Task: estimate the ML-r²SCAN+rVV10 result for Ag2Cr2PS6(1 0 1) surface in C2/m, #12.
Answer: E_surf 0.53 J m⁻²

Q: What does ML-DFT (r2SCAN) give for NdB2C2(1 0 0) surface in P4/mbm, #127?
A: The E_surf is 2.05 J m⁻².